Surrogate-model predictions

CuPd(110) on WO2(111) (tugarinovite structure) was studied in ML-r²SCAN+rVV10 (remark: this method has passed no lab check, and failed one on pairs that react), where its W_sep equals 1.9 J m⁻².
Within ML-r²SCAN+rVV10, Li3Sb(110) on a SiO2(001) [P41212] substrate is found to have a W_sep of 2.1 J m⁻².
Within ML-r²SCAN+rVV10, cubic ZrO2(110) on a Te(10-10) substrate is found to have a W_sep of 0.52 J m⁻².
Ir(111) deposited on BaO-terminated BaTiO3(001) was studied in ML-r²SCAN+rVV10 (remark: this method failed a lab check: a work of adhesion's change between two substrates), where its W_sep equals 0.96 J m⁻².